ML-r2SCAN+rVV10 shifted to the HSE06 gap predicts that C7H8N2O2 (I-42d) has a direct absorption at 589 nm of 0.0 per μm.
ML-r2SCAN+rVV10 shifted to the HSE06 gap predicts that C30H38Cl4O6Se2 (P-1) has a direct absorption at 589 nm of 0.0 per μm.
ML-r2SCAN shifted to the HSE06 gap predicts that CuZr2O5 (Cc) has a direct absorption at 589 nm of 0.0 per μm.
ML-r2SCAN+rVV10 shifted to the HSE06 gap gives S7H8O3 (P-1) a direct absorption at 589 nm of 0.0 per μm.
ML-r2SCAN shifted to the HSE06 gap gives La3ZnAlS7 (P6_3/m) a direct absorption at 589 nm of 0.0 per μm.
ML-r2SCAN+rVV10 shifted to the HSE06 gap gives C25H32F6SnI2PSb (P1) a direct absorption at 589 nm of 0.0 per μm.
ML-r2SCAN shifted to the HSE06 gap predicts that CrAlIO6 (P-31c) has a direct absorption at 589 nm of 0.5 per μm.
ML-r2SCAN+rVV10 shifted to the HSE06 gap predicts that C13H20I2O5 (P1) has a direct absorption at 589 nm of 0.0 per μm.